Estimated by a model fitted to DFT

At the ML-estimated r2SCAN+rVV10 level, β-W (100)/cubic BaNbO₃ (100) shows a work of separation of 2.93 J/m².